Approximate values from a learned model for known or invented materials (not calculations).

Crystal; Space group; Case; Method; Remark; Result
AgAuSc2O4; P-6m2; -; ML-r2SCAN; -; formation energy per atom -2.50 eV/atom
Li8ZrO6; R-3, #148; -; ML-r2SCAN; -; formation energy per atom -2.37 eV/atom
RhPb2 on top of diamond (111); -; -; ML-r2SCAN with HSE06 band edges; this method failed a lab check; n-SBH 4.07 eV
GaSb/AlGaSb (6.25% Al) heterostructure on a (110) In0.125Al0.875Sb substrate; -; -; ML-HSE06 + spin-orbit coupling; this method failed a lab check; hole barrier from GaSb into Al0.0625Ga0.9375Sb 0.04 eV
Cs3B6H12Se4Br; P63mc; -; ML-r2SCAN; -; static dielectric constant ε_0 5.65
CaSc2Se4; Fd-3m, #227; (311)-oriented surface; ML-r2SCAN+rVV10; -; surface energy σ 0.74 J m-2
Ni(111) on Co-ended CoSi(111) (FeSi structure); -; -; ML-r2SCAN+rVV10; this method failed a lab check; work of separation 3.94 J m-2
interface between Cu3Au (111) and MgCO3 (10−14); -; -; ML-r2SCAN+rVV10 with HSE06 band edges; -; n-SBH 2.96 eV
Ba3Sc16P6N10; Cm, #8; -; ML-r2SCAN; -; formation energy per atom -1.70 eV/atom
AgLaO2; R-3m, #166; -; ML-r2SCAN; -; conduction-band effective mass 0.78 m₀
Sr2IrAl; F-43m, #216; (100)-oriented surface; ML-r2SCAN; -; WF 2.51 eV
NH4NaMg3(P2O7)2·2H2O; C2/c, #15; -; ML-r2SCAN+U; -; formation energy per atom -2.14 eV/atom
MnHf2HoN5; P-1, #2; -; ML-r2SCAN; 4f levels left out; estimated band-gap energy 0.56 eV
P63/mmc Zr(0001) on I4/mmm Pr2O2Te(101); -; -; ML-r2SCAN+rVV10; this method failed a lab check; work of separation 1.47 J m-2
F-43m GaP(110) on F-43m BeSe(100); -; -; ML-r2SCAN+rVV10 with HSE06 band edges; -; hole barrier from GaP into BeSe 0.42 eV
YAg; Cmcm; Ag migration by the interstitial mechanism, path: the easiest; ML-r2SCAN on a learned potential's paths; -; migration barrier 0.27 eV